Machine-learning estimates, not calculations

| formula | system | functional | hopping barrier for long-range diffusion [eV] |
|---|---|---|---|
| ZnO | Fe_Zn + V_Zn complex with charge -1, wurtzite | estimated HSE06 | 1.17 |